Surrogate-model predictions

Calculations on interstitial Cu next to interstitial Cu in monoclinic HfO2 (P21/c) with ML-estimated HSE06 yield a pair binding energy for a Fermi level at the conduction band's bottom of 0.46 eV.
With ML-predicted HSE06, we obtain for the nearest-neighbour configuration of the Ni_i defect and B at a site normally held by Si in 4H-SiC a complex binding energy for total charge +1 of 1.94 eV.
With estimated HSE06, we obtain for Ni at an interstitial site and Sn occupying one Al site on neighbouring sites in alpha-Al2O3 (R-3c) a charge-conserving binding energy for Sn_Al(+1) + Ni_i(0) → Sn_Al–Ni_i(+1) of 0.61 eV.
Calculations on C on N's site next to Mg on Si's site in β-Si3N4 with ML-estimated HSE06 yield an energy lowering upon pairing, C_N(+1) + Mg_Si(-1) → C_N–Mg_Si(0) of 1.28 eV.